# Machine-learning estimates for possibly hypothetical materials

ML-r2SCAN meta-GGA run on amorphous SiO2/HfO2 with an oxide layer of 50% Sr and 50% Yb, at 3.6×10¹⁴ cations/cm² (remark: a learned potential made the glass; this method failed a lab check; the HfO2 is largely crystalline) finished: ΔV_th = -0.763 V
ML-r2SCAN meta-GGA run on amorphous SiO2/HfO2 gate stack with 75% Dy–25% C oxide dipole layer (remark: a learned potential made the glass; this method failed a lab check; the HfO2 is largely crystalline) finished: ΔV_th = -0.379 V
ML-r2SCAN meta-GGA run on amorphous SiO2/HfO2 gate stack with 75% Dy–25% Pr oxide dipole layer (remark: a learned potential made the glass; this method failed a lab check; the HfO2 is largely crystalline) finished: ΔV_th = -0.449 V
ML-r2SCAN meta-GGA run on amorphous SiO2/HfO2 gate stack with 75% Th–25% P oxide dipole layer (remark: a learned potential made the glass; this method failed a lab check; the HfO2 is largely crystalline) finished: ΔV_th = -0.412 V
ML-r2SCAN meta-GGA run on amorphous SiO2/HfO2 gate stack with 75% Sr–25% Ga oxide dipole layer (remark: a learned potential made the glass; this method failed a lab check; the HfO2 is largely crystalline) finished: ΔV_th = -0.889 V
ML-r2SCAN meta-GGA run on amorphous SiO2/HfO2 gate stack with 75% Mo–25% Lu oxide dipole layer (remark: a learned potential made the glass; this method failed a lab check; the HfO2 is largely crystalline) finished: ΔV_th = -0.166 V
ML-r2SCAN meta-GGA run on amorphous SiO2/HfO2 gate stack with 50% Cs–50% W oxide dipole layer (remark: a learned potential made the glass; this method failed a lab check; the HfO2 is largely crystalline) finished: ΔV_th = -1.230 V
ML-r2SCAN meta-GGA run on amorphous SiO2/HfO2 gate stack with 50% Bi–50% Ge oxide dipole layer (remark: a learned potential made the glass; this method failed a lab check; the HfO2 is largely crystalline) finished: ΔV_th = -0.489 V